Estimated by a model fitted to DFT

Q: What does ML-predicted r2SCAN+rVV10 give for a tetragonal Sr4P2O(001)/cubic PbTe(100) junction?
A: The ideal work of separation is 0.9 J/m^2.

Task: estimate the ML-predicted r2SCAN+rVV10 result for a monoclinic CuAl(10-1)/hexagonal LaZn5(0001) junction.
Answer: ideal work of separation 2.6 J/m^2

Q: What does ML-predicted r2SCAN+rVV10 give for a tetragonal InGaAs2(100) [zincblende (110)]/rhombohedral SrZrN2(10-14) junction?
A: The ideal work of separation is 0.8 J/m^2.

Task: estimate the ML-predicted r2SCAN+rVV10 result for Ir(111)/sinoite-type Si2N2O(010) (remark: this method failed its lab check).
Answer: ideal work of separation 2.3 J/m^2

Task: estimate the ML-predicted r2SCAN+rVV10 result for R-3m PtCoO2(01-12) on F-43m LuNiSb(110) (remark: this method failed a lab check: work of separation).
Answer: ideal work of separation 2.9 J/m^2

Task: estimate the ML-predicted r2SCAN+rVV10 result for a tetragonal BaTiO3(100)/rhombohedral MoS2(0001) junction.
Answer: ideal work of separation 0.7 J/m^2

Task: estimate the ML-predicted r2SCAN+rVV10 result for a cubic LaB6(111)/orthorhombic ScAlN2(100) [wurtzite (11-20)] junction (remark: this method failed a lab check: work of separation).
Answer: ideal work of separation 2 J/m^2

Q: What does ML-predicted r2SCAN+rVV10 give for a cubic MgAg(110)/cubic Na2O(110) junction (remark: this method failed a lab check: work of separation)?
A: The ideal work of separation is 1.2 J/m^2.

Q: What does ML-predicted r2SCAN+rVV10 give for a hexagonal Os(10-10)/hexagonal Hf(10-10) junction?
A: The ideal work of separation is 5.9 J/m^2.

Q: What does ML-predicted r2SCAN+rVV10 give for P6/mmm LaCu2(0001) on Fm-3m Al(111)?
A: The ideal work of separation is 2.6 J/m^2.

Q: What does ML-predicted r2SCAN+rVV10 give for Na(110)/CuAl2-type Ta2Si(112) (remark: this method has passed no lab check, and failed one on pairs that react)?
A: The ideal work of separation is 1.4 J/m^2.

Q: What does ML-predicted r2SCAN+rVV10 give for a cubic Co(100)/orthorhombic Cu2ZnSiS4(010) junction (remark: this method failed a lab check: work of separation)?
A: The ideal work of separation is 1.4 J/m^2.

Q: What does ML-predicted r2SCAN+rVV10 give for a cubic Ba3SnO(100)/orthorhombic BaTiO3(010) junction (remark: this method failed a lab check: work of separation)?
A: The ideal work of separation is 1.2 J/m^2.

Q: What does ML-predicted r2SCAN+rVV10 give for Pnma NaMgF3(101) on Cmc21 Bi2GeO5(100)?
A: The ideal work of separation is 1.1 J/m^2.

Task: estimate the ML-predicted r2SCAN+rVV10 result for Fm-3m GeTe(110) on Fm-3m BaF2(110).
Answer: ideal work of separation 0.3 J/m^2

Q: What does ML-predicted r2SCAN+rVV10 give for a hexagonal WN(10-12)/tetragonal Ba2ZrO4(001) junction (remark: this method failed a lab check: work of separation)?
A: The ideal work of separation is 2 J/m^2.

Q: What does ML-predicted r2SCAN+rVV10 give for a tetragonal Ti5Se4(110)/hexagonal WN(0001) junction?
A: The ideal work of separation is 2.8 J/m^2.

Q: What does ML-predicted r2SCAN+rVV10 give for Fm-3m Co(111) on C2/c LuNbO4(010) (remark: this method failed a lab check: work of separation)?
A: The ideal work of separation is 0.9 J/m^2.

Q: What does ML-predicted r2SCAN+rVV10 give for I41/amd BaCu2O2(001) on I41/a BaMoO4(001)?
A: The ideal work of separation is 0.9 J/m^2.

Q: What does ML-predicted r2SCAN+rVV10 give for a hexagonal Zr2InN(0001)/cubic Ir(100) junction?
A: The ideal work of separation is 6.7 J/m^2.

Q: What does ML-predicted r2SCAN+rVV10 give for a cubic Nb(100)/tetragonal MnPd(001) junction?
A: The ideal work of separation is 4.1 J/m^2.

Task: estimate the ML-predicted r2SCAN+rVV10 result for Tl(0001) on Si2N2O(010) (sinoite structure) (remark: this method failed its lab check).
Answer: ideal work of separation 0.8 J/m^2

Task: estimate the ML-predicted r2SCAN+rVV10 result for Fm-3m PbS(111) on R-3 SbI3(0001).
Answer: ideal work of separation 0.3 J/m^2

Q: What does ML-predicted r2SCAN+rVV10 give for a tetragonal In(101)/tetragonal Ba2HfS4(110) junction (remark: this method failed a lab check: work of separation)?
A: The ideal work of separation is 0.5 J/m^2.

Q: What does ML-predicted r2SCAN+rVV10 give for Cmcm InI(001) on F-43m AlAs(110)?
A: The ideal work of separation is 0.5 J/m^2.

Task: estimate the ML-predicted r2SCAN+rVV10 result for Cmcm TiSi2(010) on Fm-3m Rh(111).
Answer: ideal work of separation 5.1 J/m^2

Q: What does ML-predicted r2SCAN+rVV10 give for a cubic RuAl(100)/rhombohedral ZnSnO3(11-20) junction (remark: this method failed a lab check: work of separation)?
A: The ideal work of separation is 2.6 J/m^2.

Task: estimate the ML-predicted r2SCAN+rVV10 result for Ni(111)/FeB-type ZrSi(111) (remark: this method has passed no lab check, and failed one on pairs that react).
Answer: ideal work of separation 3.8 J/m^2

Q: What does ML-predicted r2SCAN+rVV10 give for a cubic TaIr3(110)/cubic La2Hf2O7(110) junction (remark: this method failed a lab check: work of separation)?
A: The ideal work of separation is 1.9 J/m^2.

Q: What does ML-predicted r2SCAN+rVV10 give for a trigonal Ti2O(10-10)/hexagonal YCu5(10-10) junction?
A: The ideal work of separation is 3.9 J/m^2.

Task: estimate the ML-predicted r2SCAN+rVV10 result for P-31c Ti3O(0001) on Pm-3m LaZn(111).
Answer: ideal work of separation 2.8 J/m^2

Q: What does ML-predicted r2SCAN+rVV10 give for a tetragonal Zr2Si(001)/monoclinic TiO(20-1) junction?
A: The ideal work of separation is 3.2 J/m^2.